Crystal	Symmetry	System	Theory	Remark	Result
BaLa2In2Ru2As2O5	I4/mmm	(001) surface	ML-r2SCAN	-	E_surf 0.71 J m-2
Cu5 Ga7 Sc1	Imm2	(101)-oriented surface	ML-r2SCAN	-	E_surf 1.03 J m-2
Au1 Ga1 Ir2	P2_1/m	(001)-oriented surface	ML-r2SCAN	-	E_surf 0.89 J m-2
Ag10 Mn2 S13 Sb4	I-42m	-	ML-r2SCAN	-	estimated bandgap energy 1.03 eV
Ti–Si–As–P glass (31 at.% Ti, 44 at.% Si, 16 at.% As and 9 at.% P)	-	-	ML-r2SCAN with HSE06's shift	a learned potential made the glass; this method failed a lab check	estimated optical gap E_opt from Tauc extrapolation 2.21 eV
Bi2 O14 S2 Te2 Zn1	P-1	calculated at 300 K	ML-r2SCAN	-	monoisotopic lattice thermal conductivity 1.17 W/(m·K)
Ga4 Rh1 Sr1	Pmma	-	ML-r2SCAN	-	electron-phonon resistivity at 300 K 28.6 micro-ohm cm
Ca1 P2 Zn2	P2/m	-	ML-r2SCAN and r2SCAN+rVV10	-	high-frequency relative permittivity 9.7